At the ML-GGA-PBEsol level, La2Zr6Ni2As7Ir3 (P63/mmc) shows a bulk resistivity at room temperature of 98 uOhm cm.

According to ML-HSE, glassy In0.03Si0.1As0.3Te0.27S0.3 (remark: a learned potential made the glass) has a predicted bandgap without tail states of 1.9 eV.

At the ML-r²SCAN level, NaCaAlH6 (F-43m) shows a r2SCAN high-frequency relative permittivity of 3.6.

At the ML-r²SCAN level, La3NiIn3Ge2 (P4/mmm) shows a shear modulus μ of 37 GPa.